Machine-learning estimates, not calculations

compound  space group  case  method  remark  result
monoclinic HfO2  P21/c  B on Hf's site next to interstitial O  ML-HSE06  -  binding energy evaluated at the conduction band's bottom -0.24 eV
ZrSiO4  I41/amd  nearest-neighbor pair of titanium on the silicon site and oxygen at a zirconium site  estimated HSE06  shallow levels aren't counted  -1/-2 ionization level above the VBM 3.71 eV
SiC  -  O interstitial, q = +2, 4H  estimated r2SCAN  -  long-range migration barrier 3.34 eV
θ-Al2O3  C2/m  Sc_Al-Mn_i pair  estimated HSE06  -  binding energy of the +2 complex 0.11 eV
zinc-blende GaP  -  +2 state of the Hf interstitial  estimated r2SCAN  -  rate-limiting migration barrier 1.58 eV
silicon  -  Co_i defect directly beside the Se_Si substitutional defect  estimated HSE06  shallow levels aren't counted  transition level above valence band (+1/0) 1.02 eV
HfZrO4  Pc  migration of interstitial strontium, ordered ferroelectric, charge +2  ML-estimated r2SCAN  -  migration energy 1.93 eV
wurtzite AlN  -  As on the N sublattice directly beside S occupying one N site  surrogate HSE06  shallow levels aren't counted  E(+1/0) − E_VBM 5.19 eV
rutile SnO2  -  Sb on the Sn site beside a Be atom occupying a Sn site  surrogate HSE06  -  association energy for Be_Sn(-2) + Sb_Sn(+1) → Be_Sn–Sb_Sn(-1) 0.99 eV
zinc-blende ZnSe  -  Mg_Zn substitution paired with the zinc vacancy  ML-HSE06  shallow levels aren't counted  CBM-referenced depth of ε(0/-1) 1.77 eV
α-quartz SiO2  -  nearest-neighbor pair of a carbon interstitial and a Re_Si substitution  ML-estimated HSE06  -  binding energy for E_F pinned at mid-gap 2.36 eV
monoclinic ZrO2  P21/c  Zn_Zr-V_Zr pair  surrogate HSE06  shallow levels aren't counted  position of the -2/-4 level above the VBM 2.32 eV